rhombohedral Sn16H16 (space group R-3) was studied in ML-r²SCAN+rVV10, where its m_h* equals 0.37 m_0.